Estimates, from a fitted model

# ML-estimated linear thermal expansion coefficient [10⁻⁶/K]; ML-estimated thermal conductivity k [W/(cm K)]; ML-estimated atomic volume [Å³]
Y0.9Tb0.1Cl3 | 20.9 0.0138 30
Co2GdO4 | 9.7 0.0456 11.2
FeBSb2O6 | 10.8 0.0228 13.1
Mg0.9S0.1 | 23.5 0.380 22
Fe0.1Co1.9O3 | 8.5 0.113 9.2
Cd0.71Mg0.29 | 26.7 0.65 21
V0.78Mo0.22 | 8.1 0.335 14.1
CuAl0.85V0.15O2 | 7.0 0.0457 10.4
Cd2Re2N7 | 7.4 0.081 13.7
Na3Sb0.96P0.04Se3 | 28.2 0.0073 26
Sr3Cr2Si3O12 | 8.4 0.0370 11.8
Cs17CrN4Cl2O3 | 30.4 0.0056 37
Ho3Sr2 | 17.2 0.077 40
NaGaS2 | 16.4 0.0350 22
EuI3 | 25.1 0.0095 40
C2/c Ca2MgSi2S7 | 11.8 0.0148 22
InTi3HfN | 9.3 0.060 15.8
PtInTiC | 9.4 0.159 14.7
CrSCl | 17.9 0.065 20
Zn0.98Cd0.02 | 29.1 1.12 15.3
NaAgF2 | 28.2 0.0212 13.9